Machine-learning estimates, not calculations

We ran estimated r2SCAN+rVV10 on orthorhombic V2B3(111) deposited on tetragonal AgLaOS(001) (remark: this method failed a lab check: work of separation) and found that its work of separation is 1.8 J/m².
We ran estimated r2SCAN+rVV10 on P-4m2 AlInAs2(100) [zincblende (110)] on Fm-3m MgO(100) and found that its work of separation is 0.5 J/m².
When hexagonal MgB2(10-11) deposited on cubic C(111) is calculated with estimated r2SCAN+rVV10 (remark: this method failed a lab check: work of separation), the work of separation is 4.4 J/m².
We ran estimated r2SCAN+rVV10 on cubic ZrRh3(111) deposited on hexagonal MoTe2(0001) (remark: this method failed a lab check: work of separation) and found that its work of separation is 1.7 J/m².
We ran estimated r2SCAN+rVV10 on Ag(111) on LiYF4(101) (scheelite structure) (remark: this method failed a lab check: a work of adhesion's change between two substrates) and found that its work of separation is 0.4 J/m².
We ran estimated r2SCAN+rVV10 on Ce(001) deposited on MoB(110) (remark: this method has passed no lab check, and failed one on pairs that react) and found that its work of separation is 3.3 J/m².
When Fddd TiSi2(001) on P4/nmm LaOF(001) is calculated with estimated r2SCAN+rVV10 (remark: this method failed a lab check: work of separation), the work of separation is 1.5 J/m².
We ran estimated r2SCAN+rVV10 on tetragonal Mo5Si3(101) deposited on tetragonal SrCu2O2(100) (remark: this method failed a lab check: work of separation) and found that its work of separation is 2.1 J/m².
When rhombohedral Sb(0001) deposited on cubic AlSb(111)B is calculated with estimated r2SCAN+rVV10 (remark: this method failed a lab check: work of separation), the work of separation is 0.4 J/m².
We ran estimated r2SCAN+rVV10 on cubic CaSe(100) deposited on rhombohedral KSmS2(0001) and found that its work of separation is 0.2 J/m².
We ran estimated r2SCAN+rVV10 on monoclinic TaSb2(20-1) deposited on cubic HoN(100) (remark: this method failed a lab check: work of separation) and found that its work of separation is 0.8 J/m².
When Pnnm FeP2(001) on I41/amd ScPO4(110) is calculated with estimated r2SCAN+rVV10, the work of separation is 0.7 J/m².
We ran estimated r2SCAN+rVV10 on Pm-3m RuAl(111) on P-3m1 CaMg2Sb2(10-11) (remark: this method failed a lab check: work of separation) and found that its work of separation is 2.4 J/m².
We ran estimated r2SCAN+rVV10 on rhombohedral LiPb(01-12) deposited on orthorhombic GeF2(101) (remark: this method failed a lab check: work of separation) and found that its work of separation is 0.6 J/m².
We ran estimated r2SCAN+rVV10 on cubic Pb(100) deposited on orthorhombic CoB(210) and found that its work of separation is 1.8 J/m².
We ran estimated r2SCAN+rVV10 on cubic PbS(110) deposited on cubic ZnAl2S4(110) and found that its work of separation is 0.6 J/m².
We ran estimated r2SCAN+rVV10 on trigonal MgI2(0001) deposited on cubic Mg2Sn(111) and found that its work of separation is 0.2 J/m².
When I-43m Pd16S7(110) on Fddd RuAl2(111) is calculated with estimated r2SCAN+rVV10 (remark: this method failed a lab check: work of separation), the work of separation is 3.5 J/m².
When cubic ScRh3(100) deposited on orthorhombic CaTiO3(010) is calculated with estimated r2SCAN+rVV10 (remark: this method failed a lab check: work of separation), the work of separation is 2.6 J/m².
When tetragonal Nb5Se4(110) deposited on cubic Cu(100) is calculated with estimated r2SCAN+rVV10, the work of separation is 1.6 J/m².
When cubic CoGa(110) deposited on orthorhombic BaGeO3(001) is calculated with estimated r2SCAN+rVV10 (remark: this method failed a lab check: work of separation), the work of separation is 0.6 J/m².
We ran estimated r2SCAN+rVV10 on rhombohedral Ti5Al2C3(0001) deposited on trigonal Co2AlSi2(11-20) and found that its work of separation is 4.3 J/m².
We ran estimated r2SCAN+rVV10 on hexagonal Zr(0001) deposited on cubic HoRh(110) and found that its work of separation is 3.2 J/m².
We ran estimated r2SCAN+rVV10 on cubic Cs2PtCl6(110) deposited on tetragonal AlInAs2(100) [zincblende (110)] and found that its work of separation is 0.3 J/m².